{"compound": "cubic Rh3ScC", "space_group": "No. 221", "method": "ML-r2SCAN", "phonon free energy at 200 K [meV per atom]": 22}
{"compound": "cubic Ga16Ni7Hf6", "space_group": "No. 225", "method": "ML-r2SCAN", "phonon free energy at 200 K [meV per atom]": 6}